Predictions of a model fitted to DFT (not first-principles results)

According to ML-r2SCAN, barium yttrium oxide (Pnma) has a direction-averaged coefficient of linear thermal expansion (CLTE) at 300 K of 9.7 ×10⁻⁶ K⁻¹.